Surrogate-model predictions

[estimated HSE06] MgO, complex of N at an interstitial site and Mg-site Cd (remark: shallow levels aren't counted): (2+/1+) defect level above the top of the valence band = 1.12 eV
[ML-estimated HSE06] C (Fd-3m), N on C's site next to interstitial Cu (remark: shallow levels aren't counted): (1+/0) defect level above the top of the valence band = 1.8 eV